Surrogate-model predictions

## orthorhombic NiB(010) on top of hexagonal TiB2(10-12)
estimated r2SCAN+rVV10 results
work of separation: 3.8 J/m²

## cubic Rh(100) on top of orthorhombic CrB(010)
estimated r2SCAN+rVV10 results
work of separation: 5.3 J/m²

## interface between Ni(111) and Li2O(111)
estimated r2SCAN+rVV10 results
remark: this method failed a lab check: a work of adhesion's change between two substrates
work of separation: 0.7 J/m²

## P-3m1 CaO2H2(0001) on Imma Zn2SnO4(101) [spinel (111)]
estimated r2SCAN+rVV10 results
work of separation: 1 J/m²

## cubic PdAs2(100) on top of SiC(110) (F-43m)
estimated r2SCAN+rVV10 results
remark: this method failed a lab check: work of separation
work of separation: 2.3 J/m²

## orthorhombic BeO2H2(011) on top of cubic GaAs(111)B
estimated r2SCAN+rVV10 results
work of separation: 0.4 J/m²

## tetragonal CuAu(101) on top of orthorhombic FeAs2(101)
estimated r2SCAN+rVV10 results
remark: this method failed a lab check: work of separation
work of separation: 2.1 J/m²

## interface between Ni(001) and WSi2(001)
estimated r2SCAN+rVV10 results
remark: this method has passed no lab check, and failed one on pairs that react
work of separation: 4.9 J/m²

## interface between Ru(0001) and NbO(110)
estimated r2SCAN+rVV10 results
remark: this method has passed no lab check, and failed one on pairs that react
work of separation: 3.7 J/m²

## P-3m1 Ti2O(10-10) on P4/mmm SrNb4O6(001)
estimated r2SCAN+rVV10 results
work of separation: 2.6 J/m²

## Fm-3m Co(100) on P42/mnm IrO2(110)
estimated r2SCAN+rVV10 results
work of separation: 3 J/m²

## cubic Ir3Ge7(110) on top of tetragonal LaOBr(001)
estimated r2SCAN+rVV10 results
remark: this method failed a lab check: work of separation
work of separation: 0.4 J/m²